Neural-network predictions for real and hypothetical materials.

At the ML-r2SCAN level, Na2WO4 (space group C2/c) (at 300 K) shows an isotopically pure lattice thermal conductivity of 1.73 W/(m K). According to ML-HSE06 with spin–orbit coupling, the Al0.6875In0.3125P/Ga0.875In0.125As interface (substrate: GaAs(110)) (remark: this method failed a lab check) has an electron barrier from the first layer into the second of -0.17 eV. According to ML-RPBE, the (14-50) NiZr3S6 surface (space group R-3, rhombohedral) has an adsorption energy of H by RPBE of 0.25 eV. According to ML-r2SCAN, the (011) Sm9Tl6Au5O30 surface (space group P-1, triclinic) has a surface energy of 0.87 J/m². According to ML-r2SCAN, amorphous As52Nb48 oxide (remark: a learned potential made the glass) has a static dielectric constant of 15.8. According to ML-r²SCAN+rVV10, the (010) GaSiSe3 surface (space group Cc, monoclinic) (from the bulk band edges) has an ionization energy of 5.90 eV. At the ML-r²SCAN+rVV10 with HSE06 band edges level, Tl at the Ge position in Ba2GeSe4 (space group P21/m, monoclinic) (in the growth that favours it most) (remark: further charges may be stable) shows a formation energy with Fermi level in mid gap of 0.61 eV. At the ML-r2SCAN level, amorphous Ga0.15As0.49Sb0.15S0.21 (remark: a learned potential made the glass) shows a static dielectric constant of 20.7. At the ML-r²SCAN+rVV10 level, single-layer antimonene in contact with IrO2(110) shows a unrelaxed work of separation of 2.43 J/m². According to ML-HSE06, the (010) surface of Ca2NiTeO6 (space group P21/c) (from the bulk band edges) has an ionization energy of 7.66 eV. At the ML-r2SCAN level, the Dy/β-Ga2O3(001) interface shows an interface energy of -6.58 J/m². According to ML-r²SCAN+rVV10, C10H16Rb4Br2S10 (space group P-1, triclinic) has an electron effective mass of 3.5 electron masses.